Estimates from a network trained on simulations (not calculations)

Compound; Theory; Remark; Result
a-Sm0.8Si0.2O1.37N0.15 on Si; ML-r2SCAN with hybrid band edges; "a learned potential made the glass; this method failed a lab check; 4f levels left out"; electron barrier height 1.78 eV
Fm-3m RbCl(100) on Pca21 HfO2(110); ML-r2SCAN+rVV10 with HSE06 band edges; -; Ev(RbCl) - Ev(HfO2) -0.85 eV